Surrogate-model predictions

| Compound | Method | Remark | Work of separation [J/m²] |
|---|---|---|---|
| P-6m2 ZrTe(11-20) on R-3m NaLuS2(10-14) | ML-predicted r2SCAN+rVV10 | this method failed a lab check: work of separation | 0.76 |